Estimates for ideal, clean interfaces

Within ML-predicted r2SCAN+rVV10, a Cd (0001) coating on NiSi (011) (remark: this method has passed no lab check, and failed one on pairs that react) is found to have an interfacial work of separation of 1.6 J/m^2.
Cu15Si4 (110)/Zr (10-10) was studied in ML-predicted r2SCAN+rVV10, where its interfacial work of separation equals 3.7 J/m^2.
Nb3Sn (100)/Ti5Al2C3 (0001) was studied in ML-predicted r2SCAN+rVV10, where its interfacial work of separation equals 3.9 J/m^2.
InGaO3 (10-10)/KLuS2 (0001) was studied in ML-predicted r2SCAN+rVV10, where its interfacial work of separation equals 0.5 J/m^2.